Machine-learning estimates, not calculations

BeO [P63mc], F_O bound to a nearest-neighbour O vacancy, q = -1, wurtzite by ML-predicted r2SCAN → migration barrier 5.18 eV
InGaZnO4 [P2/m], substitutional Al on the Zn site immediately neighbouring the Li interstitial, an ordered alloy by ML-HSE06 → association energy for Al_Zn(+1) + Li_i(+1) → Al_Zn–Li_i(+2) -0.42 eV
zinc-blende GaAs [F-43m], As at a site normally held by Ga next to an empty Ga lattice site by surrogate HSE06 (remark: shallow levels aren't counted) → ε(-1/-2) above the valence band maximum 1.19 eV
wurtzite GaN, first-neighbour pair formed by a single Ga interstitial and W substituting for Ga by ML-HSE06 → pair binding energy at total charge +5 -2.12 eV
β-Ga2O3, interstitial Li paired with an extra, interstitial O atom by ML-HSE06 → E_B (neutral) 1.56 eV
polar orthorhombic HfO2, C on the Hf sublattice in the first coordination shell of a single Be atom replacing Hf by estimated HSE06 → binding energy with the Fermi level at the conduction band's bottom -0.7 eV
4H-SiC [P63mc], empty Si lattice site with Sb occupying one Si site as its nearest neighbour by ML-predicted HSE06 → complex binding energy with E_F at mid-gap 0.76 eV
α-Al2O3, one C atom in place of a host O atom in the first coordination shell of Be substituting for Al by surrogate HSE06 → binding energy at E_F = mid-gap -0.03 eV